Estimated by a model fitted to DFT

| Crystal | Functional | Remark | Ideal work of separation [J m-2] |
|---|---|---|---|
| P42/mnm Ti2N(110) on Fm-3m Rh(110) | ML-estimated r2SCAN+rVV10 | - | 6.31 |
| triclinic Nb2Se9(010)/trigonal SrZn2As2(10-11) stack | ML-estimated r2SCAN+rVV10 | - | 0.46 |
| tetragonal Pd4Se(001)/cubic iron(110) stack | ML-estimated r2SCAN+rVV10 | - | 3.54 |
| tetragonal CoPt(101)/fcc platinum(111) stack | ML-estimated r2SCAN+rVV10 | - | 3.8 |
| fcc cobalt(111)/WC-type zirconium monotelluride (11-20) stack | ML-estimated r2SCAN+rVV10 | - | 2.52 |
| cubic Pd3Sn(111)/orthorhombic osmium diphosphide (001) stack | ML-estimated r2SCAN+rVV10 | this method failed a lab check: work of separation | 2.78 |
| hexagonal tantalum disilicide (0001)/L12 CuAu3(111) stack | ML-estimated r2SCAN+rVV10 | - | 3.02 |
| Pnma Ir2Si(010) on Pm-3m LuMg(100) | ML-estimated r2SCAN+rVV10 | - | 4.39 |
| L12 ScRh3(100)/tetragonal Hf3Si2(111) stack | ML-estimated r2SCAN+rVV10 | - | 5.33 |
| cubic BaNbO3(100)/CrB-type tantalum monoboride (010) stack | ML-estimated r2SCAN+rVV10 | - | 3.05 |
| hexagonal Hf3Al3C5(0001)/cubic praseodymium hexaboride (111) stack | ML-estimated r2SCAN+rVV10 | - | 2.52 |
| magnesium(0001)/tantalum hemicarbide (01−11) | ML-estimated r2SCAN+rVV10 | this method has passed no lab check, and failed one on pairs that react | 2.49 |
| vanadium(110)/lanthanum hexaboride (111) | ML-estimated r2SCAN+rVV10 | this method has passed no lab check, and failed one on pairs that react | 3.64 |
| D03 LaMg3(100)/perovskite gadolinium scandate (100) stack | ML-estimated r2SCAN+rVV10 | this method failed a lab check: work of separation | 1.52 |
| Fd-3m YPt2(111) on Fm-3m Cs2GeF6(111) | ML-estimated r2SCAN+rVV10 | this method failed a lab check: work of separation | 0.54 |
| Pnnm Pd2B(110) on Fm-3m SnTe(110) | ML-estimated r2SCAN+rVV10 | this method failed a lab check: work of separation | 1.46 |
| P213 CoSi(100) on Fm-3m CsF(100) | ML-estimated r2SCAN+rVV10 | this method failed a lab check: work of separation | 0.5 |
| rhombohedral cadmium cyanamide (01-12)/cubic lithium bromide (100) stack | ML-estimated r2SCAN+rVV10 | - | 0.37 |
| bcc molybdenum(100)/orthorhombic ditungsten carbide (010) stack | ML-estimated r2SCAN+rVV10 | - | 5.39 |
| F-43m GaN(110) on I4/mmm Ca4P2O(101) | ML-estimated r2SCAN+rVV10 | - | 1.37 |
| P63/mcm Y5Ge3(0001) on F-43m InP(111)A | ML-estimated r2SCAN+rVV10 | this method failed a lab check: work of separation | 2.31 |
| tetragonal tin(IV) fluoride (001)/cubic germanium(110) stack | ML-estimated r2SCAN+rVV10 | - | 0.76 |
| Cmcm NiB(111) on Fm-3m Pt(110) | ML-estimated r2SCAN+rVV10 | - | 3.98 |
| monoclinic alumina(100)/tetragonal tin(IV) fluoride (001) stack | ML-estimated r2SCAN+rVV10 | - | 0.24 |
| tetragonal niobium phosphide (101)/orthorhombic Ca3GeO(110) stack | ML-estimated r2SCAN+rVV10 | this method failed a lab check: work of separation | 2.2 |
| Ruddlesden-Popper Ca3Ti2O7(100)/α-B6O(01-12) stack | ML-estimated r2SCAN+rVV10 | - | 2.14 |
| R3m MoS2(0001) on Fm-3m Xe(111) | ML-estimated r2SCAN+rVV10 | - | 0.15 |
| cubic yttrium phosphide (100)/orthorhombic platinum silicide (011) stack | ML-estimated r2SCAN+rVV10 | - | 1.38 |
| cubic calcium(100)/cubic ZrRu(100) stack | ML-estimated r2SCAN+rVV10 | - | 2.74 |
| tetragonal tin(101)/orthorhombic potassium peroxide (110) stack | ML-estimated r2SCAN+rVV10 | this method failed a lab check: work of separation | 0.62 |
| hexagonal tungsten mononitride (10-12)/C49 zirconium disilicide (021) stack | ML-estimated r2SCAN+rVV10 | - | 3.89 |
| P63/mmc MgMoN2(0001) on Cmc21 Ge2ON2(100) | ML-estimated r2SCAN+rVV10 | - | 3.23 |